Output of a DFT surrogate for known or invented materials.

BL Ga2Te5 / ML-r²SCAN+rVV10 (remark: this method failed a lab check) / work of separation: 0.280 J/m²
BL Ni5P2Se4 / ML-r²SCAN+rVV10 (remark: this method failed a lab check) / work of separation: 0.410 J/m²
BL TiNBr / ML-r²SCAN+rVV10 (remark: this method failed a lab check) / work of separation: 0.245 J/m²
BL ScO2F2 / ML-r²SCAN+rVV10 (remark: this method failed a lab check) / work of separation: 0.345 J/m²